Surrogate-model predictions

Task: estimate the ML-estimated HSE06 result for the Se_O–Mg_Hf pair in monoclinic hafnium oxide (space group P21/c) (remark: shallow levels aren't counted).
Answer: transition level above valence band (+6/+4) 0.49 eV